| compound | space group | system | method | remark | result |
|---|---|---|---|---|---|
| LiAlPb2O6 | P21/c | - | ML-r²SCAN+U | - | incompressibility 135 GPa |
| PrSmBi6O12 | R3 | Sm vacancy | ML-DFT-HSE06 | further charges may be stable; 4f levels left out | (0/-) level relative to the valence band maximum 0.79 eV |
| MgP2 | #96 | silicon substitutional on phosphorus | ML-r²SCAN with HSE06 band edges | further charges may be stable | (0/-) level relative to the valence band maximum 1.17 eV |
| ZrO2 in contact with Si3Ge | - | - | ML-r²SCAN with hybrid band edges | a learned potential made the glass; this method failed a lab check | conduction band step from Si3Ge to ZrO2 1.32 eV |
| a-Bi28Te72 | - | - | ML-DFT-r2SCAN | a learned potential made the glass | static dielectric constant 37.8 |
| (111)-oriented B4ScW3 surface | #25 | - | ML-RPBE | - | DFT-RPBE adsorption energy E_ads of N -1.33 eV |
| Fm-3m Pd(100) on F-43m GaP(110) | - | - | ML-r²SCAN+rVV10 with HSE06 band edges | this method failed a lab check | n-type Schottky barrier height 1.32 eV |
| (20-1)-oriented La5Te8 surface | #12 | - | an ML model of the study of adsorption in HSE06 (starting from r²SCAN's structures) | - | HSE06-calculated oxygen adsorption energy ΔE_O 0.32 eV |
| trigonal HfSe2(0001) on a zinc-blende ZnTe(110) substrate | - | - | ML-r²SCAN+rVV10 | this method failed a lab check | interface separation energy 0.19 J m-2 |
| amorphous Sb18Si5Te48Se29 | - | - | an ML model of a learned potential | - | specific mass 5.29 g/cm3 |
| C10H14O3Se | P-1 | neutral O vacancy, O-rich | ML-DFT-r2SCAN | - | defect formation enthalpy ΔHf 2.29 eV |
| P9SbSn6Zn3 | #2 | - | ML-DFT-r2SCAN | - | static k value 14.8 |